Estimates for ideal, clean interfaces

compound	method	remark	ideal work of separation [J/m²]
silica(101) (I-42d) deposited on osmium diphosphide (010)	ML-estimated r2SCAN+rVV10	-	1.9
MnPd(001) deposited on calcium selenide (100)	ML-estimated r2SCAN+rVV10	this method failed a lab check: work of separation	1.2